# Neural-network predictions (not first-principles results)

CdCoTa₂O₇ (P1)
functional: ML-r2SCAN+U and HSE06
highest e_31,f under substrate clamping: 1.1 C m⁻²

LaCoSeO₆ (P312)
functional: ML-r2SCAN+U
highest e_31,f under substrate clamping: 0.7 C m⁻²

Zr₁₁SbO₂₄ (Pmm2)
functional: ML-r2SCAN+U and HSE06
highest e_31,f under substrate clamping: 4 C m⁻²

CsNaAgSb (P21)
functional: ML-r²SCAN
highest e_31,f under substrate clamping: 0.12 C m⁻²

Mg₇Cd₃Zn₂As₈ (Pmm2)
functional: ML-r²SCAN
highest e_31,f under substrate clamping: 0.34 C m⁻²

Sr₂CaSe₃S₆ (P4̄2₁m)
functional: ML-r2SCAN+rVV10 and r2SCAN
highest e_31,f under substrate clamping: 0.28 C m⁻²

RbSr(CS₃)F (P6̄m2)
functional: ML-r²SCAN
highest e_31,f under substrate clamping: 0.10 C m⁻²

Ir₂WTe₄ (I4̄2m)
functional: ML-r2SCAN+rVV10 and r2SCAN
highest e_31,f under substrate clamping: 0.19 C m⁻²